Task: estimate the ML-r2SCAN+rVV10 with HSE06 band edges result for the Pd(100)/ML phosphorene junction (remark: this method failed a lab check).
Answer: Schottky barrier Φ_n 0.48 eV

Q: What does ML-r2SCAN meta-GGA give for SrLaZn2Cu10Si2 in P2_1/c?
A: The G is 42.6 GPa.

Q: What does ML-r2SCAN+rVV10 with HSE06 band edges give for LiC(112)/NaYS2(10-14)?
A: The valence band offset E_v(film) − E_v(substrate) is -1.32 eV.

Q: What does ML-r2SCAN+rVV10 give for the NbS2/ML GaSe junction?
A: The work of adhesion W_adh for rigid separation is 0.27 J m⁻².

Q: What does ML-r2SCAN on a learned potential's paths give for V_Fe migration in Fe2As3P in Pm (ion charge: 2, path: the easiest)?
A: The migration energy is 2.60 eV.

Q: What does ML-HSE06 hybrid DFT give for Na5Hf2F13 in P4/mmm?
A: The estimated energy band gap is 8.71 eV.

Task: estimate the ML-r2SCAN and r2SCAN+rVV10 result for Li8Th3HfTe12 in C2.
Answer: static ε_r 20.6

Task: estimate the ML-r2SCAN+rVV10 result for B6As(01-12) on an AlP(110) substrate (remark: this method failed a lab check).
Answer: W_sep 2.38 J m⁻²